Output of a DFT surrogate for real and hypothetical materials (not simulated directly):

crystal; symmetry; functional; inverse volume compressibility [GPa]
Ba₂CuBi₂RhAu; P1; ML-r²SCAN+rVV10; 47
intermetallic Hf₃Ir₃Au₂; Pmmn; ML-r2SCAN; 205
ordered Hf₀.₅Zr₁.₅Au; P4mm; ML-r2SCAN; 130
Y₂₉TiN₂O₂₁; R3m; ML-r2SCAN; 116
Ba5Y5Se14; Imm2; ML-r2SCAN; 47
Ba12Ti2Al9In3Cu8; P21/m; ML-r2SCAN; 29
intermetallic YZrCr₄; I4̄m2; ML-r2SCAN; 67
ZnGe₅P₂; P4̄m2; ML-r2SCAN; 76
Y₃Mg₃RhPdCu; P6̄; ML-r2SCAN; 73
LaZnAl; Pmn21; ML-r2SCAN; 59
calcium iridium platinum silicide (Ca₂IrPt₃Si₄); P4̄m2; ML-r2SCAN; 151
scandium hafnium nitride (Sc₂Hf₂N₃); C2/m; ML-r2SCAN; 187
Y4Ta9Ge2Sb4; P-4m2; ML-r2SCAN; 131
Zn4GaSn; F-43m; ML-r2SCAN; 70
sodium manganese tungsten oxide (Na₂MnW₅O₁₃); Pmn2₁; ML-r²SCAN+U; 173
barium tantalum rhenium oxide (BaTaReO₇); R3̄; ML-r2SCAN; 36
intermetallic Ba₆Zr₂ScPd₆; P4/nmm; ML-r2SCAN; 30
intermetallic CrAu₁₄Al; Amm2; ML-r2SCAN; 143
NaGeCl₃; P2₁/m; ML-r²SCAN+rVV10; 14
CuBi₃(PO₄)₄; Pm; ML-r²SCAN+U; 42
intermetallic MgNbPt₆; P4/mmm; ML-r2SCAN; 236
ErIn₂CoAgPt₄; I4/mmm; ML-r2SCAN; 154
zinc phosphide (Zn₇P₄); P6̄m2; ML-r2SCAN; 71
Mn9Al6Pd2Ru12; I4cm; ML-r2SCAN; 186